A fitted model's guesses for known or invented materials (not simulated directly)

At the ML-r2SCAN+rVV10 shifted to the HSE06 gap level, HgNP (space group No. 156) shows an estimated onset above band gap of 0.561 eV.